Estimates, from a fitted model

For each compound: ML-estimated formation enthalpy per atom [eV/atom]; ML-estimated Debye temperature [K]; ML-estimated heat conductivity [W m⁻¹ K⁻¹]
VCr3CuO8 | -2.13 520 4.14
Y₄Si₃ | -0.85 370 2.12
SnCl₄ | -1.07 130 1.25
Li2CoF4 | -2.83 500 2.96
GaSbS₄ | -0.47 220 2.15
YTeBr | -1.83 180 2.17
MgIr | -0.31 320 102
CoBr3 (R-3) | -0.59 160 1.26